| Compound | Symmetry | Functional | Estimated band gap [eV] |
|---|---|---|---|
| RbScS₂ (rubidium scandium sulfide) | C2/c | ML-r2SCAN meta-GGA | 2.85 |
| Nowotny phase Nb₅Si₃N | - | ML-r2SCAN meta-GGA | 0.00 |
| Sn₂VO₃(AlO₃) | P1 | ML-r2SCAN+rVV10 | 0.91 |
| La₄TiCu₃S₃O₂₀ | P2₁/m | ML-r2SCAN meta-GGA | 1.25 |
| NaRhP₂O₇ | P2₁/c | ML-r2SCAN+rVV10 | 2.04 |
| Hf₆TiCo₂Sb₈Ir₂Pt₄ | P2₁ | ML-r2SCAN meta-GGA | 0.58 |
| Sr4YSn10Au3 | P3m1 | ML-r2SCAN meta-GGA | 0.00 |
| Ba₂TiNbS₆ (barium titanium niobium sulfide) | R3̄m | ML-r2SCAN meta-GGA | 0.00 |
| Ga₇O₁₀ (gallium oxide) | R32 | ML-r2SCAN+rVV10 | 3.01 |
| RbBe₆Te₃H₃Se₅ | P2₁/c | ML-r2SCAN+rVV10 | 2.43 |
| Si₃AgPdPtAu₆ | P4mm | ML-r2SCAN meta-GGA | 0.00 |
| Ca4MgCu3IrRh3 | C2/m | ML-r2SCAN meta-GGA | 0.00 |
| Li₂GeO₃ | Cmc2₁ | ML-r2SCAN+rVV10 | 4.45 |
| Cu₃NiSb₈ (copper nickel antimonide) | R3̄ | ML-r2SCAN meta-GGA | 0.00 |
| Sc₃Gd₃Ni₅ intermetallic | P2₁/c | ML-r2SCAN meta-GGA | 0.00 |
| La₂RhIr intermetallic | I4̄2m | ML-r2SCAN meta-GGA | 0.00 |
| Mg₂Nb₅Ga₅Ni₁₂ intermetallic | Cmc2₁ | ML-r2SCAN meta-GGA | 0.00 |
| La₈NiRh₂C (lanthanum nickel rhodium carbide) | P2/m | ML-r2SCAN meta-GGA | 0.00 |
| Ba₂Pd₅P₂ (barium palladium phosphide) | P4/mmm | ML-r2SCAN meta-GGA | 0.00 |
| RaMg₆F₁₂ (radium magnesium fluoride) | R3̄m | ML-r2SCAN meta-GGA | 0.39 |
| ZnAl₃ intermetallic | R3̄m | ML-r2SCAN meta-GGA | 0.00 |
| La₂ScSb₅P₈ | I4/mmm | ML-r2SCAN+rVV10 | 0.00 |
| La₂Se₂O₉ | R3m | ML-r2SCAN+rVV10 | 4.33 |
| Ba3Ra9MoW3O24 | C2/c | ML-r2SCAN meta-GGA | 2.60 |